Estimates, from a fitted model

Columns: ML-estimated total thermal conductivity [W/(m K)]; ML-estimated mean atomic volume [Å³]
Tl3SbSe3: 0.318 29.5
GaP0.15Sb0.85: 7.5 27.0
Cs2YSc0.94In0.06F8: 1.50 17.92
Nd3Ni3Sb7 (P63/m, hexagonal): 10.1 22.9
Hf0.95Nb0.05C0.97: 30.2 12.72
P4/nmm NaAgS: 0.97 20.1
chalcopyrite BeSnP2: 19.2 19.67
NaI0.8Br0.2: 1.17 32.7